Task: estimate the ML-r²SCAN result for Tm3RuZn2 (P4/mmm, #123).
Answer: E_form -0.5 eV atom⁻¹

Q: What does ML-r²SCAN give for HoTa4Sn3W16 (I4/mmm)?
A: The E_form is 0.0 eV atom⁻¹.

Task: estimate the ML-r2SCAN+rVV10 result for Pt2Te2O (R-3m, #166).
Answer: E_form -0.4 eV atom⁻¹

Task: estimate the ML-r²SCAN result for Ti4Fe5Ga (P4/mmm, #123).
Answer: E_form -0.2 eV atom⁻¹